Task: estimate the ML-r²SCAN result for Cu10In7 (C2/m).
Answer: plasma frequency 5.7 eV